# Machine-learning estimates for real and hypothetical materials

Within ML-r²SCAN, LiCuAgBiTe$_4$ in Pnma is found to have an elastic constant (C33) of 51 GPa.

Within ML-HSE06+D3, MgAl$_2$Te$_2$Se$_2$ in R$\bar{3}$m is found to have a density of 4.45 g/cm³.

Mg5RhAu4 in P4/mmm was studied in ML-r²SCAN, where its permittivity at 633 nm (ε1) equals -22.6.

Within ML-r²SCAN, Hf$_2$Ti$_9$Au$_3$Se$_6$N$_2$ in P$\bar{6}$m2 is found to have an interband ε2 (3 eV) of 10.9.